## SrLaON in P4/mmm, no. 123
ML-DFT-r2SCAN results
remark: without LO-TO splitting
top zone-centre optical mode: 311 cm^-1

## Ca3Zr2PtO9 in R-3m, no. 166
ML-DFT-r2SCAN results
remark: without LO-TO splitting
top zone-centre optical mode: 784 cm^-1

## Pd2GaTe3 in P-3m1
ML-DFT-r2SCAN results
remark: without LO-TO splitting
top zone-centre optical mode: 194 cm^-1

## Pt2CdSnOSe3 in Cm, no. 8
ML-r2SCAN+rVV10 results
remark: without LO-TO splitting
top zone-centre optical mode: 529 cm^-1